1. LuB₂/AlGaAs₂(001) interface: ML-r2SCAN interfacial energy 0.77 J/m^2
2. Mg₂BaAs₂ (space group P3̄m1, #164), tellurium dopant on an arsenic site (Te_As): ML-HSE06 (remark: further charges may be stable) charge-state transition level (+/0) referenced to the VBM 1.69 eV
3. GeTiO₄ (711̄) surface (space group C2/m, #12): ML-r2SCAN surface energy per unit area 0.86 J/m^2
4. amorphous In68Ga19Hf13 oxide: ML-r2SCAN (remark: a learned potential made the glass) ε(0) 16.1
5. InAlSb (In fraction 0.5)/In₀.₁₈₇₅Al₀.₆₈₇₅Ga₀.₁₂₅Sb heterojunction, coherently strained to (001)-oriented In₀.₅Al₀.₅As₀.₂₅Sb₀.₇₅: ML-HSE06+SOC (remark: this method failed a lab check) conduction band lineup (In₀.₁₈₇₅Al₀.₆₈₇₅Ga₀.₁₂₅Sb measured from In₀.₅Al₀.₅Sb) 0.14 eV
6. strontium monoaluminate (SrAl₂O₄) (space group P4₂/mnm, #136): ML-r2SCAN κ_L (avg., isotopically pure, 300 K, r2SCAN-BTE) 7.7 W/m-K
7. Rb2CuP (space group Pnma): ML-r2SCAN bulk modulus B 20.5 GPa
8. Li7NpO6 (space group R3): ML-r2SCAN (remark: without LO-TO splitting) highest-frequency Γ mode without LO–TO splitting 679 cm-1
9. Ni (space group Fm-3m), dilute Ba solute: ML-r2SCAN enthalpy of solution from the pure element 5.00 eV
10. BiOBr monolayer/Cr(110) interface: ML-r2SCAN+rVV10 with HSE06 band edges (remark: this method failed a lab check) barrier height Φ_Bn -0.58 eV
11. BiRhSr₂S₅ (space group P1, #1): ML-r2SCAN electron effective mass m* 0.70 m₀
12. RuAl(110)/Ta-terminated 211 MAX-type Ta₂AlC(0001): ML-r2SCAN+rVV10 (remark: this method failed a lab check) interfacial cleavage energy 5.36 J/m^2
13. MoSSe monolayer (S side down)/In(001) interface: ML-r2SCAN+rVV10 W_ad (unrelaxed) 0.45 J/m^2
14. bilayer CoS₂: ML-r2SCAN+rVV10 (remark: this method failed a lab check) reversible work of separation per unit interface area 0.711 J/m^2
15. Ba(PH3)F4 (space group P-1): ML-r2SCAN+rVV10 bulk modulus B 30.0 GPa
16. CoNi₂Cl₆ (space group C2/m, #12): ML-r2SCAN+U+rVV10 electron effective mass m* 10.8 m₀
17. Pd₉MnS₂ (space group P4/mmm, #123): ML-r2SCAN E_form -0.22 eV per atom
18. HgLiO (space group C2/m, #12), cerium dopant on a lithium site (Ce_Li), at the chemical potential limit most favorable to the defect: ML-r2SCAN with HSE06 band edges (remark: further charges may be stable) formation energy with the Fermi level at midgap 3.33 eV
19. CoGdGe (space group Pnma, #62), Geᵢ diffusion, path: the easiest: ML-r2SCAN on a learned potential's paths diffusion energy barrier 0.74 eV
20. Sr₇Ba₂ (space group P3̄m1, #164): ML-r2SCAN plasma frequency 1.64 eV
21. Nb₄Hf₃Si₂C₃ (space group Amm2, #38): ML-r2SCAN bulk resistivity at room temperature 36.8 micro-ohm cm
22. C₁₂H₈PdN₄ (space group C2/c, #15): ML-r2SCAN+rVV10 electron effective mass m* 4.0 m₀
23. PdGa₅/4H-SiC(0001̄) interface: ML-r2SCAN interfacial energy 1.36 J/m^2
24. In₄CaAs₄Se (space group R3m, #160): ML-r2SCAN ε_elec from r2SCAN 10.5
25. SrN₆(113)/monoclinic BiVO₄(111̄) interface: ML-r2SCAN+rVV10 with HSE06 band edges valence band lineup (SrN₆ measured from BiVO₄) 0.14 eV
26. K3Rb2Sr3Ca2P5 (space group P-62m), at 300 K: ML-r2SCAN+rVV10 isotopically pure lattice thermal conductivity 1.20 W/m-K
27. VCuSrOSe₂ (space group P2₁/m, #11), arsenic dopant on a selenium site (As_Se): ML-r2SCAN with HSE06 band edges (remark: further charges may be stable) charge-state transition level (0/-) referenced to the VBM 0.40 eV
28. amorphous Si85Al10Ti5 oxide: ML-HSE06 (remark: a learned potential made the glass) estimated bandgap energy with band tails included 5.06 eV
29. a-Si₁₇.₄Ta₁₃.₇O₆₈.₉: ML-r2SCAN+rVV10 (remark: a learned potential made the glass) Young's modulus (Y) 72 GPa
30. CsAu3Te3 (space group Pm-3n), (111) surface: ML-r2SCAN+rVV10 surface energy per unit area 0.32 J/m^2
31. amorphous Ta40Sb32Y28 oxide: an ML model of a learned potential dens. 5.71 g cm⁻³
32. Zn₂CuPd₆ (space group Fmmm, #69): ML-r2SCAN E_form -0.33 eV per atom